orthorhombic Ir4Bi8S15O5 [Immm] was studied in ML-r2SCAN+rVV10, where its predicted bandgap equals 0.09 eV.
(Mg,Pr)O_x-inserted amorphous SiO2/HfO2 (inserted cations: 50% Mg, 50% Pr) was studied in ML-r²SCAN (remark: a learned potential made the glass; this method failed a lab check; the HfO2 is largely crystalline), where its V_t shift equals -0.495 V.
Within ML-r2SCAN with HSE06 band edges, Cl on O's site in Ga2GeO5 [Cmcm] (remark: further charges may be stable) is found to have a (1+/0) defect level above the top of the valence band of 4.56 eV.
glassy S18Sb13Se60Te9 was studied in ML-HSE06 (remark: a learned potential made the glass), where its predicted electronic band gap ignoring tail states equals 1.71 eV.
Na3LiCoTeO6 [C2] was studied in ML-r2SCAN+U, where its effective mass of a hole (m*_h) equals 12.9 m₀.
Within ML-r2SCAN+U+rVV10, TlMnVI6 [C2] is found to have a m_e* of 2.50 m₀.
Within ML-r2SCAN+rVV10 with HSE06 band edges, monolayer GeSe on Ni(111) (remark: this method failed a lab check) is found to have a Φ_Bn of 0.88 eV.
V_Zr[0] in tetragonal NiZr4Si [I422] (Zr-rich) was studied in ML-r²SCAN, where its energy of formation equals 2.78 eV.
a Si channel with a Ba0.6Si0.4O1.4 dielectric was studied in ML-r2SCAN with hybrid band edges (remark: a learned potential made the glass; this method failed a lab check), where its conduction-band offset ΔE_c (Ba0.6Si0.4O1.4 minus Si) equals 1.87 eV.
Within ML-r²SCAN, the C–Ta antisite pair in rhombohedral TaYC2 [R-3m] (charge: 0) is found to have an antisite pair formation energy (nearby sites) of 11.57 eV.
orthorhombic Al2Mg2C3O11 [Cmmm] was studied in ML-r²SCAN, where its heat of formation equals -2.34 eV atom⁻¹.
Within ML-r²SCAN, monoclinic Sn2Sc2O7 [C2/m] (temperature: 300) is found to have a mean κ_lat at 300 K with no phonon–isotope scattering (r2SCAN phonon BTE) of 5.8 W/(m K).
the junction between In0.0625Ga0.9375Sb and Hg0.4375Zn0.25Mg0.3125S0.5Se0.5, strained to InP (001) was studied in ML-HSE06+SOC (remark: this method failed a lab check), where its valence-band edge of In0.0625Ga0.9375Sb above that of Hg0.4375Zn0.25Mg0.3125S0.5Se0.5 equals 1.75 eV.
a (0 1 2)-oriented triclinic InZn3LiS5 surface [P1] was studied in ML-r²SCAN, where its surface energy equals 0.54 J/m^2.
Within ML-r2SCAN on a learned potential's paths, zirconium vacancy migration in cubic Zr3Ta [Fm-3m] (path: the easiest) is found to have a migration energy barrier of 0.46 eV.
Within ML-r2SCAN+rVV10, glassy In14Mg9Se35Te42 (remark: a learned potential made the glass) is found to have an elastic modulus (E) of 25.2 GPa.